Formula; Symmetry; System; Theory; Remark; Result
CsTaTeO6; P-421m; neutral O vacancy, O-rich; ML-HSE06; -; E_form 2.15 eV
amorphous Sr44Ge43Ta13 oxide; -; -; ML-r²SCAN; a learned potential made the glass; predicted electronic gap counting tail states 3.83 eV
Au3Pd4Sb2(31-1) surface; C2/m, #12; -; ML-r²SCAN; -; surface energy σ 0.81 J m-2
InKI2; P4/mmm, #123; -; ML-r2SCAN+rVV10; without LO-TO splitting; maximum zone-center phonon frequency (no LO-TO splitting) 110 cm-1
monolayer h-BN contacted by Pd(100); -; -; ML-r2SCAN+rVV10 with HSE06 band edges; this method failed a lab check; n-type Schottky barrier height 2.88 eV
SrY2Se4; Cmcm; -; ML-r2SCAN+rVV10; -; conduction-band effective mass 0.53 m0
cubic SrTiO3(100) covered by bixbyite Tm2O3(110), fit 2; -; -; ML-r2SCAN+rVV10 with HSE06 band edges; 4f levels left out; VBM of the film relative to the substrate -0.45 eV
Au2CuF8; P21/c, #14; -; ML-r2SCAN+U; -; conduction-band effective mass 5.9 m0
CaAu5/GaAs(100) Schottky contact; -; -; ML-r2SCAN with HSE06 band edges; this method failed a lab check; n-type Schottky barrier height 0.49 eV
YRu2Zn2B; P4/mmm; -; ML-r²SCAN; -; shear modulus μ 80 GPa
Ag3Y2Si; Fmmm, #69; -; ML-r²SCAN; -; formation energy per atom -0.40 eV/atom
HgTl3Cl5; I4/mcm, #140; -; ML-HSEsol; -; predicted bandgap energy 3.14 eV
V5Mg11O16; P4/mmm, #123; Ag at the Mg position; ML-r2SCAN+rVV10 with HSE06 band edges; further charges may be stable; E(0/-1) - E_VBM 1.22 eV
Hf(0001)/Pb-ended PbTiO3(100) (tetragonal perovskite type); -; -; ML-r2SCAN+rVV10; this method failed a lab check; ideal work of separation (W_sep) 1.73 J m-2
CrAs2Pd3Ru4; Amm2, #38; (Ru_Cr + Cr_Ru) defect complex, charge: 0; ML-r²SCAN; -; antisite pair formation energy (nearby sites) -0.02 eV
Pd2Hf5Ta; P-4m2, #115; -; ML-r²SCAN; -; predicted bandgap energy 0.00 eV
RhTe3Zn4; Pm; -; ML-r²SCAN; -; predicted bandgap energy 0.00 eV
Cr2P3TeO12; Cc; -; ML-r2SCAN+U; -; predicted bandgap energy 0.97 eV
Ta(110)/Y2SiO5(−111) (X2 oxyorthosilicate type); -; -; ML-r2SCAN+rVV10 with HSE06 band edges; -; n-type Schottky barrier height 2.30 eV
K2CdGeS4; Pmn21; Cd vacancy; ML-r2SCAN with HSE06 band edges; further charges may be stable; E(0/-1) - E_VBM 1.14 eV
monolayer MoSSe (S side down) contacted by HfSiS; -; -; ML-r2SCAN+rVV10; -; rigid work of separation 0.30 J m-2
NiZnW2O8; P-3m1; (10-10) surface, from the bulk band edges; ML-r²SCAN; -; ionization potential (IP) 8.85 eV
BaTmFeH8Pt; C2, #5; -; ML-r²SCAN; -; conduction-band effective mass 1.22 m0
VPd3 on AlGaN2(10-10); -; -; ML-r2SCAN with HSE06 band edges; this method failed a lab check; n-type Schottky barrier height 1.83 eV